Estimated by a model fitted to DFT

GaP, niobium-on-gallium substitution next to an oxygen-on-phosphorus substitution / estimated HSE06 hybrid DFT / binding energy E$_b$ for Nb$_\text{Ga}^{×}$ + O$_\text{P}^{•}$ ⇌ (Nb$_\text{Ga}$–O$_\text{P}$)$^{•}$ (positive if bound): 0.9 eV
hexagonal La$_2$O$_3$, niobium-on-lanthanum substitution next to a strontium-on-lanthanum substitution / ML-estimated HSE06 hybrid DFT / binding energy E$_b$ for Nb$_\text{La}$′ + Sr$_\text{La}$′ ⇌ (Nb$_\text{La}$–Sr$_\text{La}$)′′ (positive if bound): 0.06 eV